Estimates for ideal, clean interfaces

## tetragonal V8N (100) with a TaN (11-20) [P-62m] overlayer
ML-r²SCAN+rVV10 results
separation work: 5.43 J/m2

## R-3m SnSb2Te4(0001) on P63mc CdSe(0001)B
ML-r²SCAN+rVV10 results
separation work: 0.35 J/m2